At the ML-RPBE level, the (1-10) La2TiGeTe5Se surface (space group #2) shows an adsorption energy of COOH calculated with the RPBE functional of -0.3 eV.
At the ML-RPBE level, the (10-10) Ta3O4 surface (space group #176) shows a sulfur adsorption energy calculated with the RPBE functional of -2.8 eV.
According to an ML model of the study of adsorption in HSE06 (starting from r2SCAN's structures), the (130) TaCo10Cu9 surface (space group #1) has a ΔE_H* (HSE06) of -0.8 eV.
At the ML-RPBE level, the (110) Li13P4N10Br3 surface (space group #225) shows a hydrogen adsorption energy calculated with the RPBE functional of 0.0 eV.